Estimates, from a fitted model

# ML-estimated C_44 [GPa]; ML-estimated thermal conductivity κ [W/m·K]; ML-estimated shear modulus [gigapascals]; ML-estimated highest Raman-active frequency [cm-1]; ML-estimated bulk modulus B [GPa]
Al<sub>3</sub>Sn, 23 90 24 274 65
Sm2Ti2S7, 42 0.8 39 389 82
CeCoAl, 34 4.7 34 334 71
Y<sub>2</sub>Se<sub>3</sub> (yttrium(III) selenide), 29 2.6 26 224 55
Fe<sub>2</sub>Ag<sub>3</sub>Se<sub>3</sub>Br<sub>3</sub>O<sub>18</sub>, 14 1.2 17 863 44.4
ZrCd9GeB6O22, 35 2.0 38 1280 115
KI0.9Br0.1, 3.9 1.7 6.1 115 12.6
GeB, 90 35 100 772 123